Estimates from a network trained on simulations for known or invented materials (not simulated directly):

With ML-r2SCAN meta-GGA, we obtain for a neutral oxygen vacancy defect in Sc₆TaO₁₂ (R3̄) (O-rich) a formation energy of -0.3 eV.